Estimates for ideal, clean interfaces

| Crystal | Method | Remark | W_sep [J/m2] |
|---|---|---|---|
| P6/mmm YCu₅(101̄0)/C2/m As₂Te₃(100) interface | ML-r2SCAN+rVV10 | this method failed a lab check: work of separation | 1.95 |
| Cmcm Nb₂B₃(010)/R3̄m RbDyO₂(101̄4) interface | ML-r2SCAN+rVV10 | this method failed a lab check: work of separation | 1.83 |
| Pm3̄m TbHg(111)/Im3̄m Na(110) interface | ML-r2SCAN+rVV10 | - | 0.96 |
| P6₃/mmc MnSb(101̄0)/Pnma PdGe(111) interface | ML-r2SCAN+rVV10 | - | 1.74 |
| I4̄ Zr₃Te(110)/Fm3̄m Ca(100) interface | ML-r2SCAN+rVV10 | - | 1.84 |
| P6/mmm LaGa2(10-11) on R-3m Sr2NBr(10-14) | ML-r2SCAN+rVV10 | this method failed a lab check: work of separation | 0.83 |
| Pm-3m TmMg(100) on P-3m1 Sm2O2S(01-11) | ML-r2SCAN+rVV10 | this method failed a lab check: work of separation | 2.18 |
| Cmcm SrSn(111) on P63/mmc Ti2AlN(0001) | ML-r2SCAN+rVV10 | - | 2.45 |